Machine-learning estimates, not calculations

When Cr at a site normally held by Si as a nearest neighbour of an extra Na atom between lattice sites in 4H-SiC is calculated with ML-HSE06 (remark: shallow levels aren't counted), the distance of the +1/0 level below the conduction band is 1.41 eV.

We ran surrogate HSE06 on the B_N substitutional defect next to the K-on-B substitution in BN (F-43m) and found that its binding energy (positive if they attract) (B_N(0) + K_B(+1) → B_N–K_B(+1)) is 4.09 eV.

We ran estimated HSE06 on a nearest-neighbor pair of a Nb_Zr substitution and a Nb_Zr substitution in monoclinic ZrO2 and found that its reaction energy gain for Nb_Zr(0) + Nb_Zr(+1) → Nb_Zr–Nb_Zr(+1) is 0.11 eV.

When a vacant gallium site next to an O_i interstitial in β-Ga2O3 is calculated with ML-estimated HSE06, the binding energy of the pair in charge state -3 is 0.78 eV.

We ran ML-predicted HSE06 on F hopping via vacancies in GaN (P63mc) (wurtzite, on N's site, paired with a vacancy of N, charge +1) and found that its rate-limiting migration barrier is 3.92 eV.

When Bi(i), q = +1 in HfZrO4 (ordered ferroelectric) is calculated with estimated r2SCAN, the migration barrier is 1.35 eV.

We ran ML-estimated HSE06 on interstitial Li next to interstitial Li in monoclinic HfO2 (P21/c) and found that its binding energy (positive if they attract) (Li_i(+1) + Li_i(+1) → Li_i–Li_i(+2)) is -0.1 eV.

When a complex of Zn in place of one Al atom and a C atom at an interstitial site in wurtzite AlN is calculated with estimated HSE06 (remark: shallow levels aren't counted), the thermodynamic +3/+1 level above the valence band is 1.46 eV.

When a complex of substitutional Si on the Al sublattice and a Si atom occupying an Al site in α-Al2O3 is calculated with estimated HSE06, the binding energy for all-neutral constituents is 2.34 eV.

We ran surrogate r2SCAN on Si on interstitial sites in the +2 charge state in diamond and found that its migration barrier is 2.56 eV.

We ran estimated HSE06 on the Ba_Ge-Zn_Ge complex in rutile GeO2 (P42/mnm) (remark: shallow levels aren't counted) and found that its transition level above valence band (0/-1) is 1.33 eV.

When vacancy-mediated Mn diffusion in Si (Fd-3m) (diamond-cubic, on Si's site, paired with a vacancy of Si, charge +2) is calculated with ML-estimated r2SCAN, the migration barrier is 1.61 eV.

We ran ML-predicted HSE06 on In occupying one Ti site immediately neighbouring one In atom in place of a host Ti atom in rutile TiO2 and found that its binding energy (positive if they attract) (In_Ti(0) + In_Ti(0) → In_Ti–In_Ti(0)) is 0.52 eV.

We ran ML-estimated HSE06 on an extra Cr atom between lattice sites in the first coordination shell of Nb occupying one Mo site in 2H-MoS2 (P63/mmc) (remark: shallow levels aren't counted) and found that its transition level above valence band (+1/0) is 1.19 eV.

When the Se_O-Be_i complex in α-quartz SiO2 is calculated with ML-predicted HSE06 (remark: shallow levels aren't counted), the transition level above valence band (+2/0) is 4.77 eV.

We ran estimated HSE06 on the V_O defect as a nearest neighbour of F substituting for O in rock-salt MgO (remark: shallow levels aren't counted) and found that its position of the +1/0 level above the VBM is 6.43 eV.

We ran ML-predicted HSE06 on one Sn atom in place of a host Ga atom immediately neighbouring Ge at a site normally held by Ga in zinc-blende GaAs (F-43m) and found that its binding energy, neutral complex from neutral partners is -0.28 eV.